Surrogate-model predictions

crystal & symmetry & system & method & remark & result \\
\hline
HfO2 & Pca21 & Be on Hf's site next to Mg on Hf's site & surrogate HSE & shallow levels aren't counted & transition level above valence band (-1/-2) 1.6 eV \\
zinc blende GaAs & #216 & Mn-N pair (Mn$_{Ga}$–N$_{i}$) & surrogate HSE & - & binding energy (positive if they attract) (between neutral defects) 0.86 eV \\
MgO & Fm-3m & Hf on Mg's site next to a vacancy of Mg & ML-predicted HSE & - & binding energy (positive if they attract) (between neutral defects) 11.24 eV \\
BN & #216 & vacancy-Li pair (V$_{B}$–Li$_{i}$) & ML-HSE & shallow levels aren't counted & transition level below conduction band (+1/0) 5.21 eV \\
beta-Ga2O3 & C2/m & O on Ga's site next to a vacancy of Ga & ML-predicted HSE & shallow levels aren't counted & transition level above valence band (-3/-4) 3.95 eV \\
Ge-I & - & Al-Cr pair (Al$_{Ge}$–Cr$_{i}$) & surrogate HSE & shallow levels aren't counted & transition level above valence band (+1/0) 0.41 eV \\
zinc blende ZnTe & - & interstitial Hf (Hf$_{i}$) diffusion, q=+4 & ML-estimated HSE & - & migration barrier 1.72 eV \\
3C-SiC & - & interstitial P (P$_{i}$) diffusion, q=+3 & estimated HSE & - & migration barrier 2.4 eV \\
ZrSiO$_4$ & #141 & Mg-Cu pair (Mg$_{Si}$–Cu$_{i}$) & ML-estimated HSE & - & binding energy (positive if they attract) (Mg_Si(-2) + Cu_i(0) → Mg_Si–Cu_i(-2)) 0.6 eV \\
monoclinic ZrO2 & P21/c & Sr on Zr's site next to a vacancy of Zr & ML-predicted HSE & - & binding energy (positive if they attract) (Sr_Zr(-2) + v_Zr(-4) → Sr_Zr–v_Zr(-6)) -0.84 eV \\
anatase TiO$_2$ & - & Fe-P pair (Fe$_{Ti}$–P$_{O}$) & estimated HSE & - & binding energy (positive if they attract) (Fe_Ti(-1) + P_O(+3) → Fe_Ti–P_O(+2)) 1.07 eV \\
α-quartz SiO$_2$ & - & Ge-P pair (Ge$_{Si}$–P$_{Si}$) & ML-estimated HSE & - & binding energy (positive if they attract) (Ge_Si(0) + P_Si(-1) → Ge_Si–P_Si(-1)) 1.11 eV \\